Machine-learning estimates (not calculations).

Calculations on orthorhombic Li₃S₂Se₂V (Cmm2) with ML-r2SCAN+rVV10 yield a highest Γ-point LO phonon wavenumber of 504 cm⁻¹.

With ML-r²SCAN, we obtain for triclinic Gd₆O₃₃Sc₁₀Si₂Sr₅ (P1̄) a highest Γ-point LO phonon wavenumber of 895 cm⁻¹.